Q: What does ML-r²SCAN give for KNaCuSi4O10 (P-1)?
A: The widest phononic band gap is 104 1/cm.